Provenance: each value below was estimated by a machine-learned model emulating the named method, and none was calculated or measured. Some random noise has been added.

The estimated DFT-HSE06 number for the binding energy (positive if they attract) (between neutral defects) of Se on O's site next to interstitial S in Si2N2O (Cmc21) is 0.3 eV.
Going by estimated DFT-HSE06, the binding energy (positive if they attract) (between neutral defects) for a nearest-neighbor Re(B)–Br(N) pair in h-BN (P63/mmc) should be 5.59 eV.
What does estimated DFT-HSE06 give for the Eb (neutral defects, positive if bound) of Te_O-Zn_Cu in cuprite Cu2O? about 0.0 eV.
The estimated DFT-HSE06 binding energy (positive if they attract) (between neutral defects) for B on Si's site next to interstitial Nb in 3C-SiC (F-43m) is 3.3 eV.
